Estimates from a network trained on simulations for possibly hypothetical materials (not simulated directly)

Q: What does ML-r2SCAN+U give for La2RhFeO6 [R-3]?
A: The m_e* is 2.9 m0.

Task: estimate the ML-r2SCAN+rVV10 result for In10Cd4CuAg5Li4S24 [P-4].
Answer: predicted bandgap 0.85 eV

Task: estimate the ML-r2SCAN+rVV10 with HSE06 band edges result for Pnma YF3(101) on P4/nmm BiOCl(001).
Answer: band offset VBM(YF3) − VBM(BiOCl) -2.59 eV

Task: estimate the ML-r2SCAN meta-GGA result for the (111) facet of ZrMnO4 [Pban].
Answer: ionisation energy 6.77 eV

Task: estimate the ML-r2SCAN+rVV10 result for the (110) facet of TbTlSe2 [P2_12_12] (remark: 4f levels left out).
Answer: ionisation energy 5.07 eV

Q: What does ML-r2SCAN with HSE06's shift give for amorphous Sb64In4Se32 (remark: a learned potential made the glass; this method failed a lab check)?
A: The predicted optical gap E_opt from Tauc extrapolation is 0.35 eV.

Task: estimate the ML-r2SCAN with HSE06 band edges result for Li incorporated on the Be sublattice in Be2GeSiAs4 [I-4] (in the growth that favours it most) (remark: further charges may be stable).
Answer: defect formation energy at mid-gap 0.64 eV

Task: estimate the ML-r2SCAN meta-GGA result for BaPdSr2 [P2_1/m].
Answer: intrinsic resistivity at 300 K 42.9 uOhm cm